Values estimated by a neural network for materials that may not exist:

| compound | method | remark | effective work function [eV] |
|---|---|---|---|
| crystalline RuTi on a-SiO2 | ML-DFT (r2SCAN) | a learned potential made the glass; this method failed a lab check | 4.01 |
| crystalline RuRh on a-ZrO2 | ML-DFT (r2SCAN) | a learned potential made the glass; this method failed a lab check | 4.70 |
| InRu on a-ZrO2, with 7 interfacial O atoms per nm² | ML-DFT (r2SCAN) | a learned potential made the glass; this method failed a lab check | 4.78 |
| crystalline OsIr on a-Al2O3, with 2 interfacial O atoms per nm² | ML-DFT (r2SCAN) | a learned potential made the glass; this method failed a lab check | 5.41 |